Cs3CO3F (R-3c, No. 167), fluorine-on-oxygen antisite
functional: ML-r2SCAN with HSE06 band edges
remark: further charges may be stable
(-1/0) charge transition level above the VBM: 3.34 eV

ScCuSrSe2S (Cmcm, No. 63), selenium-site nitrogen
functional: ML-r2SCAN with HSE06 band edges
remark: further charges may be stable
(-1/0) charge transition level above the VBM: 0.05 eV

NiScSb (F-43m, No. 216), antimony-site magnesium
functional: ML-HSE06 hybrid DFT
remark: further charges may be stable
(-1/0) charge transition level above the VBM: 0.02 eV

MgZnSe2 (Pna21), Os on Mg's site
functional: ML-r2SCAN+rVV10 with HSE06 band edges
remark: further charges may be stable
(-1/0) charge transition level above the VBM: 2.48 eV

ZnMg2S3 (Cc, No. 9), magnesium-site lithium
functional: ML-r2SCAN with HSE06 band edges
remark: further charges may be stable
(-1/0) charge transition level above the VBM: 1.03 eV

W3Te2Se4 (P-6m2, No. 187), tungsten-site niobium
functional: ML-r2SCAN+rVV10 with HSE06 band edges
remark: further charges may be stable
(-1/0) charge transition level above the VBM: 0.10 eV

zinc silicon arsenide (I-42d, No. 122), silicon interstitial
functional: ML-HSE06 hybrid DFT
remark: further charges may be stable
(-1/0) charge transition level above the VBM: 1.36 eV

calcium fluoride (Fm-3m, No. 225), calcium-site lithium
functional: ML-PBE0
remark: further charges may be stable
(-1/0) charge transition level above the VBM: 2.25 eV

Rb4AuOBr (I4mm), interstitial Au
functional: ML-DD-RSH-CAM
remark: further charges may be stable
(-1/0) charge transition level above the VBM: 2.71 eV

Al4Ba3O9 (P-1, No. 2), aluminum-site magnesium
functional: ML-r2SCAN with HSE06 band edges
remark: further charges may be stable
(-1/0) charge transition level above the VBM: 1.49 eV

As2S3O12 (P21/c, No. 14), hydrogen at an interstitial site
functional: ML-r2SCAN with HSE06 band edges
remark: further charges may be stable
(-1/0) charge transition level above the VBM: 3.26 eV

grossular garnet Al2Ca3Si3O12, calcium-site lithium
functional: ML-HSE06 hybrid DFT
remark: further charges may be stable
(-1/0) charge transition level above the VBM: 0.91 eV

MgS (F-43m), O on S's site
functional: ML-DD-RSH-CAM
remark: further charges may be stable
(-1/0) charge transition level above the VBM: 5.42 eV

BiY3O6 (Ia-3, No. 206), bismuth interstitial
functional: ML-HSE06 hybrid DFT
remark: further charges may be stable
(-1/0) charge transition level above the VBM: 2.33 eV

silicon disulfide (Ibam, No. 72), silicon-site niobium
functional: ML-r2SCAN+rVV10 with HSE06 band edges
remark: further charges may be stable
(-1/0) charge transition level above the VBM: 2.96 eV

germanium monoselenide (Pnma, No. 62), germanium-site platinum
functional: ML-DD-RSH-CAM
remark: further charges may be stable
(-1/0) charge transition level above the VBM: 0.78 eV

ScSbTe3 (Pnma, No. 62), tellurium-site phosphorus
functional: ML-r2SCAN+rVV10 with HSE06 band edges
remark: further charges may be stable
(-1/0) charge transition level above the VBM: 0.00 eV

Ca3SeS2 (P-3m1, No. 164), sulfur-site fluorine
functional: ML-r2SCAN with HSE06 band edges
remark: further charges may be stable
(-1/0) charge transition level above the VBM: 3.28 eV

cadmium selenide (P63mc, No. 186), selenium-site nitrogen
functional: ML-HSE06 hybrid DFT
remark: further charges may be stable
(-1/0) charge transition level above the VBM: 0.19 eV

CdHg2MgTe4 (I-42m, No. 121), mercury-site lithium
functional: ML-r2SCAN+rVV10 with HSE06 band edges
remark: further charges may be stable
(-1/0) charge transition level above the VBM: 0.02 eV

cerium(IV) oxide (Fm-3m, No. 225), cerium-site gadolinium
functional: ML-r2SCAN with HSE06 band edges
remark: further charges may be stable; 4f levels left out
(-1/0) charge transition level above the VBM: 0.76 eV

CaFe2O4-type La2BaO4, oxygen-site nitrogen
functional: ML-HSE06 hybrid DFT
remark: further charges may be stable
(-1/0) charge transition level above the VBM: 2.11 eV

CdCu2SiSe3S (Cm, No. 8), selenium monovacancy
functional: ML-HSE06 hybrid DFT
remark: further charges may be stable
(-1/0) charge transition level above the VBM: 1.56 eV

MgGaAlS4 (Pnma), S vacancy
functional: ML-r2SCAN with HSE06 band edges
remark: further charges may be stable
(-1/0) charge transition level above the VBM: 3.40 eV

La10PbS16 (P-4, No. 81), sulfur-site lithium
functional: ML-HSE06 hybrid DFT
remark: further charges may be stable
(-1/0) charge transition level above the VBM: 2.06 eV

hafnium dioxide (R-3m, No. 166), hafnium-site aluminum
functional: ML-HSE06 hybrid DFT
remark: further charges may be stable
(-1/0) charge transition level above the VBM: 0.84 eV

Ga2CaSiN4 (I-42m, No. 121), calcium-on-gallium antisite
functional: ML-DD-RSH-CAM
remark: further charges may be stable
(-1/0) charge transition level above the VBM: 1.10 eV

ordered Ga0.875Al0.125As (F-43m, No. 216), aluminum-site titanium
functional: ML-HSE06 hybrid DFT
remark: further charges may be stable
(-1/0) charge transition level above the VBM: 1.31 eV

SrMg2N2 (P-3m1), Ru on N's site
functional: ML-r2SCAN with HSE06 band edges
remark: further charges may be stable
(-1/0) charge transition level above the VBM: 1.95 eV

Bi2TbO4Br (P4/mmm, No. 123), terbium-site manganese
functional: ML-HSE06 hybrid DFT
remark: further charges may be stable; 4f levels left out
(-1/0) charge transition level above the VBM: 1.18 eV

BeZn3S4 (I-42m, No. 121), sulfur-on-zinc antisite
functional: ML-HSE06 hybrid DFT
remark: further charges may be stable
(-1/0) charge transition level above the VBM: 2.06 eV